Estimated by a model fitted to DFT

- α-Al2O3, substitutional Fe on the Al site directly beside one N atom in place of a host O atom: ML-predicted HSE06 (remark: shallow levels aren't counted) thermodynamic charge transition level (-2/-3) from the valence band 8.08 eV
- tetragonal SrTiO3, Cl_O-V_Sr pair: estimated HSE06 binding energy associated with Cl_O(+1) + v_Sr(-2) → Cl_O–v_Sr(-1) 0.42 eV